{"compound": "Pd-Au-Pb compound PdAuPb", "space_group": "Cmcm", "system": "(011) facet", "method": "ML-r²SCAN", "E_vac − E_F [eV]": 4.27}